Output of a DFT surrogate.

Calculations on Li2Ga2TeS3 (C2) with ML-r2SCAN+rVV10 shifted to the HSE06 gap yield an α_dir(589 nm) of 0.0 per μm.
Calculations on AgMgCo2F8 (Cmmm) with ML-r2SCAN+U shifted to the HSE06 gap yield an α_dir(589 nm) of 5.7 per μm.
With ML-r2SCAN shifted to the HSE06 gap, we obtain for NbV2ZnAs5O14 (C2/m) an α_dir(589 nm) of 0.5 per μm.
Calculations on K3Sr2UO6 (C2/m) with ML-r2SCAN shifted to the HSE06 gap yield an α_dir(589 nm) of 0.0 per μm.
Calculations on SO(P2O7) (Pnma) with ML-r2SCAN shifted to the HSE06 gap yield an α_dir(589 nm) of 0.0 per μm.
Calculations on Rb3HClF (P21/m) with ML-r2SCAN+rVV10 shifted to the HSE06 gap yield an α_dir(589 nm) of 0.0 per μm.
With ML-r2SCAN+U shifted to the HSE06 gap, we obtain for TiFe3(PO4)4 (Pmn21) an α_dir(589 nm) of 0.0 per μm.
Calculations on ordered K0.5Cs0.5I (R-3m) with ML-r2SCAN+rVV10 shifted to the HSE06 gap yield an α_dir(589 nm) of 0.0 per μm.
Calculations on Cu10Zn2Al4Te13 (I-42m) with ML-r2SCAN shifted to the HSE06 gap yield an α_dir(589 nm) of 4.1 per μm.
With ML-r2SCAN+rVV10 shifted to the HSE06 gap, we obtain for Zn2Cd4Te3Se3 (R-3) an α_dir(589 nm) of 3.8 per μm.
Calculations on C7H13IO5 (P2) with ML-r2SCAN+U shifted to the HSE06 gap yield an α_dir(589 nm) of 0.0 per μm.
With ML-r2SCAN shifted to the HSE06 gap, we obtain for BaSrTh2O6 (P21/m) an α_dir(589 nm) of 0.0 per μm.